# Learned estimates of DFT results for materials that may not exist (not simulated directly)

With ML-r²SCAN+rVV10 shifted to the HSE06 gap, we obtain for Rb2CaTeSe (P21/m) an α_direct at λ = 589 nm of 0 per μm.